Estimates, from a fitted model

For each compound: ML-estimated atomic volume [Å³ per atom]; ML-estimated modulus of elasticity [gigapascals]
TiAl0.1V0.9GeC 12.5, 268
BrClO8Sb2Te [No. 9] 17.5, 49.9
BErFYb [No. 129] 17.4, 111
BH9KNP2 11.7, 18.5
Br3Gd3Si 28, 60
Cl2H3HgI2NS5 23, 16.0
Ta0.92Nb0.08H5C2SCl5 17.5, 14.9
In3K6Li9Sb8 28, 36.6
CsH3S2 [P-3m1] 23, 12.2
F6H12O4ScTe2 11.6, 20.4
B3Ca5ClO9 13.1, 93
Ba4BrFH3N3 21, 41.2
PrTb2BrO4 17.2, 109
FMgO4SrV [No. 15] 12.9, 113
AsCs2F6Rb 21, 23.4
AgBaGaTe3 32, 41.8
La(NiSb)2 19.9, 112
H10C8BrClO 11.0, 9.8
Te0.85S0.15 32, 38.0
Ge8Li2O17 11.7, 125
Ga9In2RhSm2 19.4, 101
CuGe2O7Sr2 14.8, 98
ClHo3O11Te2 14.2, 130
CuH7NO5Re5S [No. 19] 10.9, 73
La2B8Te15 [P2/c] 27, 36.8
Co3P6Tl2 16.8, 146
Ca2Re4H2C4O [No. 113] 12.6, 172
H4MgNa2O10S2 10.2, 63
Ag2CdGeSe4 [I-4] 26, 39.9
BaAg4Sb2 24, 43.6
Cd3Cu12Si4 13.5, 139
Ba3H15N3O3S4 [No. 2] 12.8, 33.8